the SiGe(100)/rhodium dioxide interface was studied in ML-r2SCAN with HSE06 band edges (remark: this method failed a lab check), where its n-type Schottky barrier height equals 0.8 eV.

the 3C-SiC(100)/IrSn₂ interface was studied in ML-r2SCAN with HSE06 band edges (remark: this method failed a lab check), where its n-type Schottky barrier height equals 0.7 eV.